These calculated values have been blurred a little, so none is exact

The Nb-F pair (NbHf–FO) in monoclinic hafnium(IV) oxide was studied in approximate HSE06, where its pairing energy (energy released on pairing) for F_O^+ + Nb_Hf^- → (F_O-Nb_Hf)^0 equals 0.59 eV.